Estimates, from a fitted model

# ML-estimated formation enthalpy [eV/atom]; ML-estimated coefficient of linear thermal expansion [10⁻⁶/K]; ML-estimated highest optical phonon frequency [cm⁻¹]; ML-estimated volume per atom [Å³ per atom]
BaK2P2O7 | -2.85, 24.3, 1112, 15.59
Ti2Fe2S2O5 (space group No. 139) | -2.16, 8.2, 674, 13.05
Rb(CuTe)2 | -0.51, 30.1, 183, 26.6
Hf4Al9 | -0.46, 11.4, 422, 17.23
Cs0.4Rb0.6H | -0.28, 29.2, 575, 29.4
Cu3Si | -0.09, 17.2, 322, 11.92
PrKCs2Cl6 | -2.48, 31.0, 264, 35.9
Li2TeH2O5 | -1.56, 20.6, 2082, 9.88
KN (space group No. 142) | -0.13, 35.5, 1396, 22.0
NiH2Cl2O | -1.04, 21.7, 2089, 14.11
CrI2.91Li0.09 | -0.59, 24.6, 271, 33.0
Tc3EuRb4O14 | -2.07, 22.1, 947, 18.68
Cs4EuF11Pd2 | -2.83, 21.5, 549, 20.0
K5H8F13 | -2.26, 33.9, 1680, 13.01
Al3P | -0.27, 11.2, 416, 18.56
Ba0.05Cd0.95Te (space group No. 216) | -0.56, 5.4, 154, 33.7